SrMgZnAs2 [P21], temperature: 300 by ML-r2SCAN+rVV10 => isotopically pure average lattice thermal conductivity at 300 K (r2SCAN, BTE) 2.70 W m-1 K-1